# Neural-network predictions (not simulated directly)

According to ML-r²SCAN+rVV10, tetragonal SnO (001) covered by trigonal La2O2S (0001) (remark: this method failed a lab check) has a work of separation of 0.34 J/m2.
At the ML-r²SCAN+rVV10 with HSE06 band edges level, a hexagonal Ru7B3 (10-10) contact to cubic CdTe (110) (remark: this method failed a lab check) shows an n-type SBH of 0.10 eV.